Machine-learning estimates, not calculations

| formula | method | remark | work of separation [J/m²] |
|---|---|---|---|
| Si(100) [Fd-3m] on top of Ga₂AsP(001) [P-4m2] [zincblende (100)] | surrogate r²SCAN+rVV10 | - | 1.8 |
| ZnIn₂Te₄(100) [I-4] on top of FeSi(100) [P2₁3] | surrogate r²SCAN+rVV10 | - | 1.08 |
| Pb(111) on W2C(101) (ζ-Fe2N structure) | surrogate r²SCAN+rVV10 | this method has passed no lab check, and failed one on pairs that react | 2.18 |
| Ba₃SnO(110) [Pm-3m] on top of Nb₃Sn(110) [Pm-3n] | surrogate r²SCAN+rVV10 | - | 1.85 |